Estimates, from a fitted model

compound | ML-estimated thermal conductivity [W/(cm K)]
GePtTm | 0.16
NaAgSe | 0.0078
CsO₀.₀₄F₀.₉₆ | 0.0067
Cu0.15Ag0.85AlS2 | 0.008
Ti₁.₀₀₇S₁.₉₅Se₀.₀₅ | 0.047
AgCs₅Sb₂ | 0.0049
Hf₀.₀₄Ge₀.₉₆O₂ | 0.16
NbPtSn | 0.052
Al₅O₁₂Sm₃ | 0.08
Pnma FeInO₄ | 0.055
Sr₀.₈₅Yb₀.₁₅Rh₂ | 0.15
Cd₀.₆Mn₀.₄Te | 0.015
YTe2ClO5 | 0.014
S₀.₈Ti₀.₂CoSb | 0.036
BrC₃Cl₆ISc₆ | 0.025
Ca4In3Cu2Cl3O9 | 0.036
Rb₀.₉₅In₀.₀₅Te | 0.0062
Cl₄FeO₁₃Y₃ | 0.023
Yb₀.₀₄Sc₀.₉₆BO₃ | 0.18
AsGeHo₂ | 0.09
HBr5 | 0.0079
Se₃Sr | 0.012
CoRbSb | 0.031
chalcopyrite As₂BeGe | 0.36